Values estimated by a neural network (not simulated directly).

Neutral V_Cd in CdNb2O6 (cadmium metaniobate) (#14) (Cd-rich) was studied in ML-DFT-r2SCAN, where its defect formation enthalpy ΔHf equals 6.3 eV.
Within ML-HSE06+SOC, a Sn0.125Ge0.875/Ge0.59375Pb0.40625 heterostructure, (001) orientation, at the in-plane lattice constant of Ge (remark: this method failed a lab check) is found to have a CBO (Pb0.40625Ge0.59375 − Ge0.875Sn0.125) of -0.2 eV.
Within ML-DFT-HSE06, the (010) surface of CsGeCl3 (P21/c) (from the bulk band edges) is found to have a VBM depth below vacuum of 6.2 eV.
Within ML-DFT-r2SCAN, the (112) surface of NaZr4GaAl2Zn (P4/nmm) is found to have a surface energy σ of 1.3 J/m2.
graphite/1L-GeSe was studied in ML-r2SCAN+rVV10 with HSE06 band edges (remark: this method failed a lab check), where its electron injection barrier equals 1.4 eV.
a-Si33.1Ca7.3O32.2N27.4 was studied in ML-r2SCAN+rVV10 (remark: a learned potential made the glass), where its mass per unit volume equals 2.8 g/cm³.
Within ML-r2SCAN+rVV10, a-AsSe8S (remark: a learned potential made the glass) is found to have a formation energy per atom (E_form) of 0.1 eV/atom.
Yb3In3Ir3Rh (Imm2) was studied in ML-DFT-r2SCAN, where its bulk modulus B0 equals 119 GPa.
AuCu on amorphous Al2O3 was studied in ML-DFT-r2SCAN (remark: a learned potential made the glass), where its unrelaxed interfacial separation energy per unit area equals 0.8 J/m2.
Within ML-DFT-r2SCAN, DyCu2Al (#6) (remark: 4f levels left out) is found to have a predicted bandgap energy of 0.0 eV.
Within ML-r2SCAN+rVV10 with HSE06 band edges, a film of trigonal MgBr2(0001) on hexagonal ZnO(11-20) is found to have a VBO (MgBr2 − ZnO) of -1.2 eV.
Au_Ba in BaV2O6 (barium metavanadate) (#60) was studied in ML-r2SCAN with HSE06 band edges (remark: further charges may be stable), where its (+/0) thermodynamic transition level above the valence band edge equals 1.6 eV.